Output of a DFT surrogate for possibly hypothetical materials

Formula; Space group; Case; Method; Remark; Result
cubic PbS (100) grown on rhombohedral LaAlO₃ (101̄4); -; -; ML-r²SCAN+rVV10; this method failed a lab check; W_sep 0.65 J m-2
Pt3P2Se9; P31m; carriers: electrons; ML-HSE06 with spin-orbit coupling where it matters, over all directions; -; conduction-band effective mass 0.49 m_0
orthorhombic YW₃₂As₄Ge₄B₃₂; Cmmm, no. 65; -; ML-r2SCAN; -; E_form -0.29 eV atom⁻¹
4H-SiC covered by a-Al₀.₈B₀.₂O₀.₃₃N₀.₇₈; -; -; ML-r²SCAN with hybrid band edges; "a learned potential made the glass; this method failed a lab check"; conduction-edge offset (insulator minus the semiconductor) 0.71 eV
tetragonal Li₂Zn₃; P4/m, no. 83; -; ML-r2SCAN; -; bulk modulus 51.2 GPa
tetragonal SrMg₄Ga₃Fe₂Ge₄; I4̄m2, no. 119; -; ML-r2SCAN; -; shear modulus 40.1 GPa
1L MoSSe (S side down)/Ir (110); -; -; ML-r²SCAN+rVV10 with HSE06 band edges; this method failed a lab check; n-type barrier height 0.74 eV
InₓAl₁₋ₓP (x = 0.5625)/AlAs₁₋ₓPₓ (x = 0.5) heterojunction grown on InP(110); -; -; ML-HSE06 with spin–orbit coupling; this method failed a lab check; Ec(second layer) - Ec(first layer) -0.16 eV
orthorhombic Au₅Ni; Amm2, no. 38; -; ML-PBEsol; -; room-temperature resistivity 9.1 μΩ·cm
pyroxene-type BiGaO₃ (010)/orthorhombic YCuS₂ (100) interface; -; -; ML-r²SCAN+rVV10 with HSE06 band edges; -; Ev(film) - Ev(substrate) -0.74 eV
Na2BeF4; Pnma; -; ML-r2SCAN; without LO-TO splitting; highest phonon wavenumber at q = 0 (without LO–TO splitting) 894 cm^-1
GaN covered by a-Al₀.₇Be₀.₃O₁.₃₅; -; -; ML-r²SCAN with hybrid band edges; "a learned potential made the glass; this method failed a lab check"; conduction-edge offset (insulator minus the semiconductor) 2.72 eV